These calculated values have been blurred a little, so none is exact

Crystal; Space group; Case; Theory; Remark; Result
wurtzite gallium nitride; -; tin-indium pair (SnGa–InGa); approximate hybrid DFT (HSE06); -; binding energy (positive if they attract) (In_Ga(0) + Sn_Ga(+1) → In_Ga–Sn_Ga(+1)) 0.25 eV
α-Al2O3; R-3c; Ca on Al's site next to Si on Al's site; approximate hybrid DFT (HSE06); -; binding energy (positive if they attract) (Ca_Al(-1) + Si_Al(+1) → Ca_Al–Si_Al(0)) 0.73 eV
4H-silicon carbide; P6_3mc; hydrogen-silicon pair (H_i–Si_C); approximate hybrid DFT (HSE06); -; binding energy (positive if they attract) (Si_C(0) + H_i(+1) → Si_C–H_i(+1)) 0.36 eV
hafnium oxide; Pca2_1; yttrium-aluminum pair (YHf–AlHf); approximate hybrid DFT (HSE06); "the host may rearrange around Al_Hf–Y_Hf(+1); the host may rearrange around Al_Hf(+1)"; binding energy (positive if they attract) (Al_Hf(+1) + Y_Hf(0) → Al_Hf–Y_Hf(+1)) 0.81 eV